Calculated results with some random noise added

formula; symmetry; case; method; pairing energy (E_F at midgap, positive means attraction) [eV]
bixbyite In₂O₃; Ia3̄; Si_{In}-Oᵢ pair; approximate DFT-HSE06; 0.54